{"compound": "YAs(101) slab", "space_group": "Cmcm, No. 63", "method": "ML-r²SCAN", "E_surf [J/m^2]": 0.83}
{"compound": "YRh6Ge3Si", "space_group": "P-6m2", "method": "ML-r²SCAN", "heat of formation [eV atom⁻¹]": -0.86}
{"compound": "Ir₅Pd", "space_group": "Cmmm, No. 65", "method": "ML-r²SCAN", "B0 [GPa]": 338}
{"compound": "hexagonal LiO (0001) on RhN (10-10) (P6₃mc), coincidence cell 2", "method": "ML-r2SCAN+rVV10", "remark": "this method failed a lab check", "work of separation per unit area [J/m^2]": 1.52}